## LaAl$_x$Sc$_{1-x}$O$_3$ (x = 0.75)–PbZrO$_3$ heterointerface (substrate: NdScO$_3$(001))
an ML model of a dielectric-dependent hybrid + SOC results
remark: this method failed a lab check
electron barrier from the first layer into the second: -1.7 eV

## CaSnO3/NaSbO3 on PbZr0.25Sn0.75O3(001)
an ML model of a dielectric-dependent hybrid + SOC results
remark: this method failed a lab check
electron barrier from the first layer into the second: -1.8 eV

## KTa$_x$Nb$_{1-x}$O$_3$ (x = 0.5)–K$_{0.5}$Ag$_{0.5}$Nb$_{0.25}$Sb$_{0.75}$O$_3$ heterointerface (substrate: SrHf$_{0.75}$Ti$_{0.25}$O$_3$(001))
an ML model of a dielectric-dependent hybrid + SOC results
remark: this method failed a lab check
electron barrier from the first layer into the second: -0.6 eV

## NaTaO$_3$–Ba$_{0.5}$Ca$_{0.5}$Zr$_{0.25}$Hf$_{0.75}$O$_3$ heterointerface (substrate: LaInO$_3$(001))
an ML model of a dielectric-dependent hybrid + SOC results
remark: this method failed a lab check
electron barrier from the first layer into the second: 1.7 eV

## SrSn0.25Ti0.75O3/AgNbO3 on BaZr0.75Sn0.25O3(001)
an ML model of a dielectric-dependent hybrid + SOC results
remark: this method failed a lab check
electron barrier from the first layer into the second: -0.6 eV

## PbSn$_x$Ti$_{1-x}$O$_3$ (x = 0.5)–LaSc$_x$Lu$_{1-x}$O$_3$ (x = 0.75) heterointerface (substrate: BaSn$_{0.25}$Ti$_{0.75}$O$_3$(001))
an ML model of a dielectric-dependent hybrid + SOC results
remark: this method failed a lab check
electron barrier from the first layer into the second: 2.5 eV

## SrSn$_x$Ti$_{1-x}$O$_3$ (x = 0.75)–SrZr$_x$Ti$_{1-x}$O$_3$ (x = 0.25) heterointerface (substrate: SrTiO$_3$(001))
an ML model of a dielectric-dependent hybrid + SOC results
remark: this method failed a lab check
electron barrier from the first layer into the second: -1.2 eV

## β-Al$_{1.25}$In$_{0.25}$Ga$_{0.5}$O$_3$–β-Al$_{1.5}$In$_{0.25}$Ga$_{0.25}$O$_3$ heterointerface (substrate: β-Al$_{0.5}$In$_{0.25}$Ga$_{1.25}$O$_3$(001))
an ML model of a dielectric-dependent hybrid + SOC results
remark: this method failed a lab check
electron barrier from the first layer into the second: 0.2 eV

## Na0.5Ag0.5NbO3/Ba0.5Pb0.5Hf0.75Ti0.25O3 on LaLuSe3(001)
an ML model of a dielectric-dependent hybrid + SOC results
remark: this method failed a lab check
electron barrier from the first layer into the second: 1.1 eV

## NaSbO$_3$–BiLuO$_3$ heterointerface (substrate: SrTiO$_3$(001))
an ML model of a dielectric-dependent hybrid + SOC results
remark: this method failed a lab check
electron barrier from the first layer into the second: 2.2 eV

## LaAl$_x$Lu$_{1-x}$O$_3$ (x = 0.25)–SrHf$_x$Sn$_{1-x}$O$_3$ (x = 0.25) heterointerface (substrate: PrScO$_3$(001))
an ML model of a dielectric-dependent hybrid + SOC results
remark: this method failed a lab check
electron barrier from the first layer into the second: -2.2 eV

## KNb$_x$Sb$_{1-x}$O$_3$ (x = 0.5)–BiScO$_3$ heterointerface (substrate: SrZrO$_3$(001))
an ML model of a dielectric-dependent hybrid + SOC results
remark: this method failed a lab check
electron barrier from the first layer into the second: 0.3 eV

## β-(Al$_x$Ga$_{1-x}$)$_2$O$_3$ (x = 0.375)–β-(Al$_x$Ga$_{1-x}$)$_2$O$_3$ (x = 0.75) heterointerface (substrate: β-In$_{0.25}$Ga$_{1.75}$O$_3$(010))
an ML model of a dielectric-dependent hybrid + SOC results
remark: this method failed a lab check
electron barrier from the first layer into the second: 0.7 eV

## KSbO$_3$–SrHf$_x$Ti$_{1-x}$O$_3$ (x = 0.25) heterointerface (substrate: SrTiO$_3$(001))
an ML model of a dielectric-dependent hybrid + SOC results
remark: this method failed a lab check
electron barrier from the first layer into the second: 2.9 eV

## β-AlGaO3/β-Al0.5In0.25Ga1.25O3 on β-Al0.5In0.25Ga1.25O3(−201)
an ML model of a dielectric-dependent hybrid + SOC results
remark: this method failed a lab check
electron barrier from the first layer into the second: -0.5 eV

## KNbO3/BaSnO3 on BaSnO3(001)
an ML model of a dielectric-dependent hybrid + SOC results
remark: this method failed a lab check
electron barrier from the first layer into the second: -0.2 eV

## BiGaO3/SrZrO3 on Ca0.5Pb0.5ZrO3(001)
an ML model of a dielectric-dependent hybrid + SOC results
remark: this method failed a lab check
electron barrier from the first layer into the second: 1.6 eV

## β-Al0.25In0.5Ga1.25O3/β-In0.25Ga1.75O3 on β-Al0.5In0.25Ga1.25O3(−201)
an ML model of a dielectric-dependent hybrid + SOC results
remark: this method failed a lab check
electron barrier from the first layer into the second: 0.0 eV

## BiGaO$_3$–PbSn$_x$Ti$_{1-x}$O$_3$ (x = 0.25) heterointerface (substrate: SrTiO$_3$(001))
an ML model of a dielectric-dependent hybrid + SOC results
remark: this method failed a lab check
electron barrier from the first layer into the second: -0.5 eV

## PbHf$_x$Ge$_{1-x}$O$_3$ (x = 0.5)–KTaO$_3$ heterointerface (substrate: LSAT(001))
an ML model of a dielectric-dependent hybrid + SOC results
remark: this method failed a lab check
electron barrier from the first layer into the second: -0.4 eV

## K0.5Na0.5Ta0.25Nb0.75O3/SrSn0.5Ti0.5O3 on NaTaO3(001)
an ML model of a dielectric-dependent hybrid + SOC results
remark: this method failed a lab check
electron barrier from the first layer into the second: 1.9 eV

## β-AlIn$_x$Ga$_{1-x}$O$_3$ (x = 0.5)–β-(Al$_x$Ga$_{1-x}$)$_2$O$_3$ (x = 0.75) heterointerface (substrate: β-Ga$_2$O$_3$(010))
an ML model of a dielectric-dependent hybrid + SOC results
remark: this method failed a lab check
electron barrier from the first layer into the second: 1.4 eV

## NaTaO3/K0.5Ag0.5Ta0.5Nb0.5O3 heterojunction grown on BiAl0.75Sc0.25O3(001)
an ML model of a dielectric-dependent hybrid + SOC results
remark: this method failed a lab check
electron barrier from the first layer into the second: -0.8 eV

## SrSnO3/PbHfO3 on KTa0.25Nb0.75O3(001)
an ML model of a dielectric-dependent hybrid + SOC results
remark: this method failed a lab check
electron barrier from the first layer into the second: 0.0 eV

## K$_{0.5}$Na$_{0.5}$Nb$_{0.5}$Sb$_{0.5}$O$_3$–NaSbO$_3$ heterointerface (substrate: CaTi$_{0.75}$Ge$_{0.25}$O$_3$(001))
an ML model of a dielectric-dependent hybrid + SOC results
remark: this method failed a lab check
electron barrier from the first layer into the second: -1.6 eV

## CaSnO$_3$–CaHfO$_3$ heterointerface (substrate: GdScO$_3$(001))
an ML model of a dielectric-dependent hybrid + SOC results
remark: this method failed a lab check
electron barrier from the first layer into the second: 2.2 eV

## SrSnO$_3$–Ba$_x$Sr$_{1-x}$ZrO$_3$ (x = 0.5) heterointerface (substrate: Ba$_{0.5}$Pb$_{0.5}$ZrO$_3$(001))
an ML model of a dielectric-dependent hybrid + SOC results
remark: this method failed a lab check
electron barrier from the first layer into the second: 1.8 eV

## LaSc$_x$In$_{1-x}$O$_3$ (x = 0.75)–LaGa$_x$In$_{1-x}$O$_3$ (x = 0.5) heterointerface (substrate: KNbO$_3$(001))
an ML model of a dielectric-dependent hybrid + SOC results
remark: this method failed a lab check
electron barrier from the first layer into the second: -1.2 eV

## SrHf0.75Ti0.25O3/LaScO3 on Sr0.5Pb0.5Zr0.5Sn0.5O3(001)
an ML model of a dielectric-dependent hybrid + SOC results
remark: this method failed a lab check
electron barrier from the first layer into the second: 1.5 eV

## BiScO$_3$–PbZrO$_3$ heterointerface (substrate: PrScO$_3$(001))
an ML model of a dielectric-dependent hybrid + SOC results
remark: this method failed a lab check
electron barrier from the first layer into the second: 0.0 eV

## La$_{0.5}$Bi$_{0.5}$Al$_{0.75}$Sc$_{0.25}$O$_3$–NaNbO$_3$ heterointerface (substrate: CaZrO$_3$(001))
an ML model of a dielectric-dependent hybrid + SOC results
remark: this method failed a lab check
electron barrier from the first layer into the second: -1.1 eV

## KTa0.5Sb0.5O3/NaSbO3 on GdScO3(001)
an ML model of a dielectric-dependent hybrid + SOC results
remark: this method failed a lab check
electron barrier from the first layer into the second: -2.3 eV